# Predictions of a model fitted to DFT for materials that may not exist (not first-principles results)

| Crystal | Space group | System | Theory | Remark | Result |
|---|---|---|---|---|---|
| YInTe3 | Cmc21 | Y vacancy | ML-HSE06 hybrid DFT | further charges may be stable | acceptor level (0/-) above E_v 0.4 eV |
| Ia-3 dysprosium oxide (110) on Pn-3m cuprous oxide (110) | - | - | ML-r2SCAN+rVV10 with HSE06 band edges | 4f levels left out | VBM of the film relative to the substrate -2.2 eV |